Machine-learning estimates, not calculations

Task: estimate the ML-r2SCAN result for Fe on interstitial sites with charge +1 in C (diamond-cubic).
Answer: diffusion barrier 1.29 eV

Q: What does estimated r2SCAN give for interstitial Re, q = +2 in GaN (P63mc) (wurtzite)?
A: The rate-limiting migration barrier is 1.35 eV.

Task: estimate the ML-predicted r2SCAN result for interstitial Ru in charge state +3 in BN (F-43m) (zinc-blende).
Answer: energy barrier for diffusion (excluding formation) 2.76 eV

Q: What does ML-r2SCAN give for C migration by the interstitial mechanism in Y3Al5O12 (Ia-3d) (garnet, charge +4)?
A: The migration energy is 1.48 eV.

Q: What does surrogate r2SCAN give for F migration by the vacancy mechanism in CdTe (F-43m) (zinc-blende, on Te's site, paired with a vacancy of Te, charge +1)?
A: The migration barrier is 1.6 eV.

Q: What does surrogate HSE06 give for the interstitial Pt atom [+1] in Y2O3 (bixbyite)?
A: The activation energy for migration is 1.2 eV.

Q: What does estimated r2SCAN give for Ge(i) in charge state +2 in Al2O3 (C2/m) (θ-phase)?
A: The rate-limiting migration barrier is 0.84 eV.

Task: estimate the ML-estimated HSE06 result for O-site Se with an adjacent O vacancy, q = +2 in anatase TiO2.
Answer: hopping barrier for long-range diffusion 2.21 eV

Task: estimate the ML-predicted r2SCAN result for W(Si) diffusing via V(Si) with charge -2 in SiC (4H).
Answer: migration barrier 4.01 eV

Q: What does ML-estimated r2SCAN give for Hf_int [0] in InP (zinc-blende)?
A: The migration barrier is 1.51 eV.

Task: estimate the surrogate r2SCAN result for diffusing Hf interstitials [+4] in WS2 (bulk 2H).
Answer: kinetic barrier to long-range diffusion 1.57 eV

Q: What does surrogate r2SCAN give for Br_Ta–V_Ta pair in rock-salt TaC?
A: The kinetic barrier to long-range diffusion is 4.78 eV.

Task: estimate the estimated r2SCAN result for Hf in interstitial configuration, q = 0 in SnO (P4/nmm) (tetragonal).
Answer: migration energy 1.19 eV

Q: What does estimated r2SCAN give for Mo(i) in charge state +1 in bixbyite Sc2O3?
A: The kinetic barrier to long-range diffusion is 2.01 eV.

Task: estimate the ML-predicted HSE06 result for P interstitial, q = +1 in Cu2O (cuprite).
Answer: migration barrier 0.94 eV

Q: What does ML-predicted r2SCAN give for diffusing Be interstitials [+2] in rhombohedral YOF?
A: The kinetic barrier to long-range diffusion is 1.13 eV.